# Values estimated by a neural network

We ran ML-r2SCAN+rVV10 on amorphous Zn57Mg20Hf15Co8 oxide (remark: a learned potential made the glass) and found that its Young's modulus of elasticity is 106 GPa.

When a ZrGa2 contact to ZnO(000-1) is calculated with ML-r2SCAN with HSE06 band edges (remark: this method failed a lab check), the Schottky barrier to the conduction band is 0.14 eV.